Machine-learning estimates for known or invented materials.

Calculations on GaCu2SbPd2 (space group P-1, No. 2) with ML-DFT-r2SCAN yield a maximum ρλ over the transport axes of 19.1 ×10⁻¹⁶ Ω m².
With ML-DFT-r2SCAN, we obtain for Rh2PtInB (space group P4/mmm) a maximum ρλ over the transport axes of 105 ×10⁻¹⁶ Ω m².
Calculations on SrRh2GeSi (space group I4mm, No. 107) with ML-DFT-r2SCAN yield a maximum ρλ over the transport axes of 25.2 ×10⁻¹⁶ Ω m².
With ML-DFT-r2SCAN, we obtain for Zr3Ru4Al (space group Pmmm, No. 47) a maximum ρλ over the transport axes of 23.5 ×10⁻¹⁶ Ω m².
With ML-DFT-r2SCAN, we obtain for Mn4Al6Co3Cu2Rh5 (space group P-6m2, No. 187) a maximum ρλ over the transport axes of 25.6 ×10⁻¹⁶ Ω m².
With ML-DFT-r2SCAN, we obtain for LaNiPtGa (space group R3m) a maximum ρλ over the transport axes of 19.1 ×10⁻¹⁶ Ω m².
With ML-DFT-r2SCAN, we obtain for Pt3AsTe5 (space group P31m) a maximum ρλ over the transport axes of 32.0 ×10⁻¹⁶ Ω m².
With ML-DFT-r2SCAN, we obtain for CoPdTe3 (space group Cc) a maximum ρλ over the transport axes of 39.4 ×10⁻¹⁶ Ω m².
With ML-DFT-r2SCAN, we obtain for BaY2Zn2 (space group C2/c, No. 15) a maximum ρλ over the transport axes of 48.7 ×10⁻¹⁶ Ω m².
With ML-DFT-r2SCAN, we obtain for VFe4Co3 (space group R-3m, No. 166) a maximum ρλ over the transport axes of 16.0 ×10⁻¹⁶ Ω m².
With ML-DFT-r2SCAN, we obtain for Ti2Ni2Sb (space group P4/mbm, No. 127) a maximum ρλ over the transport axes of 33.3 ×10⁻¹⁶ Ω m².
With ML-DFT-r2SCAN, we obtain for Y2Co4Ga3Ge (space group P-4m2, No. 115) a maximum ρλ over the transport axes of 36.4 ×10⁻¹⁶ Ω m².